Machine-learning estimates, not calculations

Compound	Case	Functional	Remark	Result
zinc-blende BN	As on B's site next to Mg on B's site	ML-predicted HSE06	-	binding energy for E_F pinned at mid-gap 1.55 eV
3C-SiC	Al on C's site next to F on C's site	surrogate HSE06	-	complex binding energy with E_F at the valence band's top -0.3 eV
SiGe, ordered as zinc blende (the real alloy is random)	interstitial Br atoms, q = +3	ML-estimated r2SCAN	-	kinetic barrier to long-range diffusion 1.83 eV
Hf0.5Zr0.5O2 in hafnia's polar orthorhombic form, with Hf and Zr in alternate (001) planes	As on O's site next to Si on Zr's site	ML-predicted HSE06	shallow levels aren't counted	+7/+5 thermodynamic level (from VBM) 1.06 eV